Q: What does ML-r2SCAN shifted to the HSE06 gap give for cubic O6SbScY2 in Fm-3m?
A: The onset of direct absorption at 1 per μm is 3.57 eV.

Q: What does ML-r2SCAN shifted to the HSE06 gap give for CaThV2O8 in I-4m2?
A: The onset of direct absorption at 1 per μm is 4.80 eV.

Task: estimate the ML-r2SCAN shifted to the HSE06 gap result for monoclinic Br2O2Zn3 in P2_1/c.
Answer: onset of direct absorption at 1 per μm 3.56 eV

Task: estimate the ML-r2SCAN+rVV10 shifted to the HSE06 gap result for Mg(XeF2)(BF4)2 in P21/c.
Answer: onset of direct absorption at 1 per μm 5.33 eV

Q: What does ML-r2SCAN+rVV10 shifted to the HSE06 gap give for Na3LuSc2Te6 in C2/c?
A: The onset of direct absorption at 1 per μm is 2.39 eV.

Task: estimate the ML-r2SCAN shifted to the HSE06 gap result for Cs6PbF8 in R-3.
Answer: onset of direct absorption at 1 per μm 6.29 eV

Q: What does ML-r2SCAN+U shifted to the HSE06 gap give for monoclinic AsFNa2NiO4 in P2_1/c?
A: The onset of direct absorption at 1 per μm is 5.54 eV.

Task: estimate the ML-r2SCAN+U shifted to the HSE06 gap result for Mg14CoCaO16 in Pmmm.
Answer: onset of direct absorption at 1 per μm 5.45 eV

Task: estimate the ML-r2SCAN+rVV10 shifted to the HSE06 gap result for trigonal Br6RbTeTl in P312.
Answer: onset of direct absorption at 1 per μm 3.04 eV

Q: What does ML-r2SCAN shifted to the HSE06 gap+SOC give for monoclinic BeClIMg2O2 in Cm?
A: The onset of direct absorption at 1 per μm is 5.03 eV.

Q: What does ML-r2SCAN shifted to the HSE06 gap give for Na2VAsN4 in I-4?
A: The onset of direct absorption at 1 per μm is 3.36 eV.

Task: estimate the ML-r2SCAN+rVV10 shifted to the HSE06 gap result for monoclinic AgNpH6 (silver neptunium hydride) in C2/m.
Answer: onset of direct absorption at 1 per μm 2.37 eV

Q: What does ML-r2SCAN+rVV10 shifted to the HSE06 gap give for orthorhombic MgSrS2 (magnesium strontium sulfide) in Pna2_1?
A: The onset of direct absorption at 1 per μm is 4.29 eV.

Task: estimate the ML-r2SCAN+rVV10 shifted to the HSE06 gap result for monoclinic Fr3Na2TlCl6 (francium sodium thallium chloride) in C2/m.
Answer: onset of direct absorption at 1 per μm 4.89 eV

Q: What does ML-r2SCAN shifted to the HSE06 gap give for Ca6Sn2NF in Fm-3m?
A: The onset of direct absorption at 1 per μm is 0.53 eV.

Task: estimate the ML-r2SCAN+rVV10 shifted to the HSE06 gap result for orthorhombic BrClZn in Cmc2_1.
Answer: onset of direct absorption at 1 per μm 5.04 eV